At the ML-r²SCAN+rVV10 with HSE06 band edges level, a PtTe contact to PtS2 monolayer (remark: this method failed a lab check) shows an electron injection barrier of 0.8 eV.
According to ML-r²SCAN+rVV10 with HSE06 band edges, an IrO2(110) contact to MoS2 monolayer (remark: this method failed a lab check) has an electron injection barrier of 1.2 eV.
At the ML-r²SCAN+rVV10 with HSE06 band edges level, a Ta(110) contact to Bi2Te3 monolayer (remark: this method failed a lab check) shows an electron injection barrier of -0.5 eV.
At the ML-r²SCAN+rVV10 with HSE06 band edges level, monolayer h-BN on TiN(110) (remark: this method failed a lab check) shows an electron injection barrier of 1.4 eV.
According to ML-r²SCAN+rVV10 with HSE06 band edges, a Zn(10-10) contact to GaTe monolayer (remark: this method failed a lab check) has an electron injection barrier of 0.7 eV.
At the ML-r²SCAN+rVV10 with HSE06 band edges level, an AuIn2(111) contact to HfSe2 monolayer (remark: this method failed a lab check) shows an electron injection barrier of 0.2 eV.
According to ML-r²SCAN+rVV10 with HSE06 band edges, an IrO2(110) contact to InSe monolayer (remark: this method failed a lab check) has an electron injection barrier of 1.0 eV.
According to ML-r²SCAN+rVV10 with HSE06 band edges, a Ni(100) contact to HfS2 monolayer (remark: this method failed a lab check) has an electron injection barrier of 0.4 eV.